Task: estimate the ML-HSE result for InCu<sub>2</sub>Mg<sub>2</sub> (P4/mbm, tetragonal).
Answer: estimated band gap 0.00 eV

Task: estimate the ML-HSE result for Li2RbUF8 (I-4).
Answer: estimated band gap 3.23 eV

Task: estimate the ML-HSE result for RbSrIrOF5 (Imma).
Answer: estimated band gap 1.47 eV

Task: estimate the ML-HSE result for Nd2FeZn6 (C2/m) (remark: 4f levels left out).
Answer: estimated band gap 0.00 eV

Task: estimate the ML-HSE result for Ga<sub>2</sub>PbO<sub>4</sub> (C2/m, monoclinic).
Answer: estimated band gap 3.83 eV

Q: What does ML-HSE give for ThPo<sub>2</sub>Cl<sub>2</sub> (C2/m, monoclinic)?
A: The estimated band gap is 0.35 eV.

Task: estimate the ML-HSE result for CuAgAl2O4 (P-6m2).
Answer: estimated band gap 2.29 eV

Task: estimate the ML-HSE result for Pb<sub>2</sub>AuS<sub>4</sub> (Cc, monoclinic).
Answer: estimated band gap 0.31 eV

Q: What does ML-HSE give for HgLi<sub>2</sub>SiSe<sub>4</sub> (I-4, tetragonal)?
A: The estimated band gap is 2.76 eV.

Task: estimate the ML-HSE result for HfHBr3 (Ima2).
Answer: estimated band gap 4.18 eV

Task: estimate the ML-HSE result for NaIn2UCl6 (R3).
Answer: estimated band gap 2.96 eV

Q: What does ML-HSE06+D3 give for CdBr (P6<sub>3</sub>/mmc, hexagonal)?
A: The estimated band gap is 2.34 eV.

Task: estimate the ML-HSE result for Mn5(SeO3)2(SeO4)(OH)4·2H2O (P21/m).
Answer: estimated band gap 4.18 eV

Task: estimate the ML-G0W0 with spin-orbit coupling result for Mg<sub>3</sub>Te<sub>2</sub>S (Cmc2<sub>1</sub>, orthorhombic).
Answer: estimated band gap 4.12 eV

Q: What does ML-HSE give for Y(HSTe<sub>4</sub>)<sub>3</sub>·H<sub>2</sub>Te (P-1, triclinic)?
A: The estimated band gap is 1.06 eV.

Task: estimate the ML-HSE result for thallium(I) triiodide (Cmcm, orthorhombic).
Answer: estimated band gap 1.47 eV

Task: estimate the ML-HSE result for Be<sub>6</sub>Ti<sub>4</sub>BN<sub>5</sub> (P-3m1, trigonal).
Answer: estimated band gap 0.00 eV

Task: estimate the ML-G0W0 with spin-orbit coupling result for Li2SnGeSe4 (Cm).
Answer: estimated band gap 2.22 eV

Q: What does ML-HSE give for C8H6NiN8 (P-1)?
A: The estimated band gap is 3.75 eV.

Q: What does ML-HSE give for infinite-layer FeBaO<sub>2</sub>?
A: The estimated band gap is 1.60 eV.

Task: estimate the ML-HSE result for BaMgMn2O6 (P-31m).
Answer: estimated band gap 4.04 eV

Task: estimate the ML-HSE result for Cd<sub>5</sub>Zn<sub>3</sub>Be<sub>2</sub>Se<sub>5</sub>O<sub>5</sub> (P-1, triclinic).
Answer: estimated band gap 1.62 eV

Q: What does an ML model of an optimally tuned hybrid with spin-orbit coupling give for Rb4U4Al3Tl3Ga6O32 (P-1)?
A: The estimated band gap is 4.61 eV.

Task: estimate the ML-DD-RSH-CAM result for magnesium metavanadate (P-31m, trigonal).
Answer: estimated band gap 3.41 eV